These calculated values have been blurred a little, so none is exact

We ran approximate r²SCAN on the Ru–vacancy pair moving on the Co sublattice in fluorite-type cobalt disilicide in Fm-3m and found that its migration barrier (in all three dimensions) is 2.45 eV.

When Ge-site Al paired with O-site N (AlGe–NO) in argutite (germanium(IV) oxide) is calculated with approximate HSE06, the binding energy (positive if they attract) (between neutral defects) is 0.1 eV.

We ran approximate HSE06 on W-site Re paired with the H interstitial (Re_W–H_i) in 2H-tungsten(IV) selenide (remark: the donor level of Re_W is probably too deep) and found that its binding energy (positive if they attract) (Re_W(0) + H_i(+1) → Re_W–H_i(+1)) is 0.06 eV.

We ran approximate HSE06 on a C monovacancy paired with a C monovacancy (VC–VC) in 4H-carborundum and found that its transition level above valence band (+4/+3) is 0.1 eV.

We ran approximate HSE06 on Si-site Hf paired with the O self-interstitial (Hf_Si–O_i) in alpha-quartz silicon(IV) oxide in P3221 and found that its binding energy (positive if they attract) (between neutral defects) is 0.39 eV.

When B-site Be paired with the H interstitial (Be_B–H_i) in c-boron monoarsenide is calculated with approximate HSE06, the binding energy (positive if they attract) (between neutral defects) is 1.33 eV.

We ran approximate HSE06 on Hf-site Ta paired with the H interstitial (Ta_Hf–H_i) in monoclinic ordered Hf0.5Zr0.5O2 in Pc (an ordered alloy) and found that its transition level above valence band (+2/0) is 3.62 eV.

When Mg on In's site next to Se on P's site in zinc-blende InP in F-43m is calculated with approximate HSE06, the binding energy (positive if they attract) (Mg_In(-1) + Se_P(+1) → Mg_In–Se_P(0)) is 0.81 eV.

We ran approximate HSE06 on O-site N paired with Al-site Zr (NO–ZrAl) in alpha-aluminum(III) oxide and found that its binding energy (positive if they attract) (N_O(+1) + Zr_Al(+1) → N_O–Zr_Al(+2)) is 0.08 eV.

When Mg on Hf's site next to Zr on Hf's site in HfO2 in Pca21 is calculated with approximate HSE06 (remark: the host may rearrange around Mg_Hf–Zr_Hf(+1)), the transition level above valence band (+1/0) is 0.77 eV.

We ran approximate HSE06 on Mg vacancy in MgO in Fm-3m and found that its transition level above valence band (+1/0) is 0.37 eV.

When Se-site Cl paired with a Zn monovacancy (ClSe–VZn) in zincblende zinc monoselenide is calculated with approximate HSE06 (remark: the host may rearrange around Cl_Se–v_Zn(+1); the host may rearrange around v_Zn(+1)), the binding energy (positive if they attract) (Fermi level at the valence band's top) is 0.61 eV.

We ran approximate HSE06 on N-site O paired with a Si monovacancy (ON–VSi) in β-trisilicon tetranitride (remark: O_N–v_Si can rearrange into a lower defect; the host may rearrange around O_N(-3); some electrons of O_N(-3) may be the host's own; v_Si(-4) may not be converged; v_Si can rearrange into a lower defect) and found that its binding energy (positive if they attract) (Fermi level at the conduction band's bottom) is -0.39 eV.

When C on Si's site next to interstitial Cu in diamond cubic Si in Fd-3m is calculated with approximate HSE06 (remark: the host may rearrange around C_Si–Cu_i(-1)), the binding energy (positive if they attract) (Fermi level at the conduction band's bottom) is 0.17 eV.

When a B-on-N antisite defect paired with B-site Si (BN–SiB) in h-boron nitride in P63/mmc is calculated with approximate HSE06, the transition level above valence band (0/-1) is 2.88 eV.

When Al-site Zr paired with Al-site Zr (ZrAl–ZrAl) in wurtzite aluminium nitride is calculated with approximate HSE06, the transition level above valence band (+1/0) is 4.08 eV.

When C on N's site next to interstitial Ga in wurtzite GaN in P63mc is calculated with approximate HSE06, the transition level above valence band (+2/0) is 2.18 eV.

When W on In's site next to interstitial O in InGaZnO4 in P2/m (an ordered alloy) is calculated with approximate HSE06 (remark: the host may rearrange around W_In–O_i(0)), the binding energy (positive if they attract) (Fermi level at the conduction band's bottom) is 1.83 eV.

When As-site Si paired with Ga-site Sn (SiAs–SnGa) in ZB gallium monoarsenide is calculated with approximate HSE06, the binding energy (positive if they attract) (Fermi level at mid-gap) is 0.03 eV.

We ran approximate HSE06 on Zr-site Nb paired with a Zr monovacancy (NbZr–VZr) in m-zirconium(IV) oxide (remark: the host may rearrange around Nb_Zr–v_Zr(0)) and found that its transition level above valence band (0/-3) is 1.81 eV.

When diffusion of interstitial Cl in zincblende zinc monosulfide in F-43m (q=+1) is calculated with approximate r²SCAN, the migration barrier (in all three dimensions) is 0.1 eV.

When Ga-site Li paired with Ga-site Ti (LiGa–TiGa) in β-gallium sesquioxide in C2/m is calculated with approximate HSE06, the binding energy (positive if they attract) (Li_Ga(+1) + Ti_Ga(+1) → Li_Ga–Ti_Ga(+2)) is 0.06 eV.

We ran approximate HSE06 on La-site Si paired with La-site Sr (SiLa–SrLa) in A-type lanthanum sesquioxide and found that its binding energy (positive if they attract) (Si_La(-1) + Sr_La(-1) → Si_La–Sr_La(-2)) is -0.07 eV.

We ran approximate HSE06 on P-site O paired with the H interstitial (O_P–H_i) in zincblende gallium monophosphide in F-43m and found that its transition level above valence band (+2/0) is 0.5 eV.